A fitted model's guesses for possibly hypothetical materials:

We ran ML-r²SCAN on Rh in Cu at 800 K and found that its GB segregation free energy is -0.13 eV. We ran ML-r²SCAN on Al6Ga5La3 (C2/m) and found that its modulus of rigidity (G) is 44.1 GPa. We ran ML-r2SCAN with hybrid band edges on the Mg0.9Er0.1O1.05/single-layer MoS2 heterojunction (remark: a learned potential made the glass; this method failed a lab check; 4f levels left out) and found that its conduction-band offset ΔE_c (barrier for electrons) is 3.03 eV. We ran ML-r2SCAN+rVV10 on amorphous Ge28Te61Se11 (remark: a learned potential made the glass) and found that its energy of formation is 0.03 eV per atom. We ran ML-r²SCAN on TiBi12O20 (I23) and found that its m_h* is 1.97 m₀. When the (01-13) surface plane of ZnCdAgTe3 (P-3m1) is calculated with ML-r2SCAN+rVV10, the surface energy σ is 0.30 J/m^2. We ran ML-r2SCAN+U on NiSiAu2O6 (R-3) and found that its effective mass of electrons is 2.31 m₀. We ran ML-r²SCAN on the (110) surface of Na3MnS4 (Pmn21) and found that its valence band maximum below the vacuum level is 4.69 eV.